Compound & Space group & Theory & Remark & Result \\
\hline
ZrRh gate on a-SiO$_2$ & - & ML-DFT (r2SCAN) & a learned potential made the glass; this method failed a lab check & metal gate effective work function 3.8 eV \\
BiMg$_3$Sb & P2$_1$/m & ML-HSE06+D3 & - & ΔE$_f$ -0.4 eV/atom \\
Ag$_{15}$Ba$_3$CoSn$_9$ & P$\bar{6}$m2 & ML-DFT (r2SCAN) & - & intrinsic resistivity at 300 K 51 uOhm cm \\
Y6ZnAg3Rh2N3 & P4/mmm & ML-DFT (r2SCAN) & - & Drude plasma frequency 3.6 eV \\
VGeTe$_3$ bilayer & - & ML-r²SCAN+rVV10 & this method failed a lab check & separation energy per unit area 0.30 J/m² \\
amorphous Si82H18 at 2.066 g/cm³ & - & ML-r²SCAN+rVV10 & a learned potential made the glass & ΔE$_f$ 0.2 eV/atom \\
AuRhSc$_4$Sr$_2$ & P4 & ML-DFT (r2SCAN) & - & Drude plasma frequency 2.1 eV \\
Al$_6$Fe$_9$SnTi$_2$ & P6/mmm & ML-DFT (r2SCAN) & - & unscreened plasma frequency ω$_p$ from the r²SCAN functional 2.2 eV \\
amorphous Al59Si28Y13 oxide & - & ML-r²SCAN with HSE06's shift & a learned potential made the glass; this method failed a lab check & estimated Tauc gap 6.2 eV \\
glassy ZrO$_2$-SiO$_2$-La$_2$O$_3$ (molar ratio 49:46.9:4.2) & - & ML-r²SCAN+rVV10 & a learned potential made the glass & volumetric mass density 4.1 g/cc \\
junction between ZnCdSe (43.75% Zn) and SiGe (40.625% Ge), pseudomorphic on Ge(001) & - & ML-HSE06 with spin–orbit coupling & this method failed a lab check & band offset CBM(Si$_{0.59375}$Ge$_{0.40625}$) − CBM(Zn$_{0.4375}$Cd$_{0.5625}$Se) 0.0 eV \\
CsKMg$_3$O$_4$ & Cm & ML-DFT (r2SCAN) & - & ΔE$_f$ -2.3 eV/atom \\
C$_9$H$_{14}$AgBr$_3$O$_5$ & P$\bar{1}$ & ML-r²SCAN+rVV10 & - & valence-band hole effective mass 6 m0 \\
glassy Hf$_{0.86}$Sc$_{0.1}$Si$_{0.04}$O$_{1.62}$N$_{0.22}$ & - & ML-r²SCAN+rVV10 & a learned potential made the glass & ΔE$_f$ -3.5 eV/atom \\
glassy In$_2$O$_3$-SnO$_2$-HfO$_2$ (molar ratio 58.7:23.8:17.5) & - & ML-r²SCAN with HSE06's shift & a learned potential made the glass; this method failed a lab check & estimated Tauc gap 2.4 eV \\
La10S19 & P42/n & ML-r²SCAN+rVV10 & - & shear modulus 42 GPa \\